Rough figures, taken from calculations and perturbed at random

Formula; Symmetry; System; Method; Remark; Result
monoclinic HfO2; P21/c; Ca on Hf's site next to In on Hf's site; approximate HSE06; "the host may rearrange around Ca_Hf–In_Hf(0); the host may rearrange around Ca_Hf(0)"; E_bind for neutral defects (> 0 is attractive) 1.51 eV
wurtzite GaN; -; gallium-site beryllium adjacent to nitrogen-site arsenic (BeGa–AsN); approximate HSE06; As_N–Be_Ga can rearrange into a lower defect; E_bind for neutral defects (> 0 is attractive) 1.12 eV
monoclinic ZrO2; P2_1/c, no. 14; oxygen-site nitrogen adjacent to zirconium-site gallium (NO–GaZr); approximate HSE06; the host may rearrange around N_O(+3); E_bind for Ga_Zr′ + N_O••• → (Ga_Zr–N_O)•• (> 0 is attractive) 2.73 eV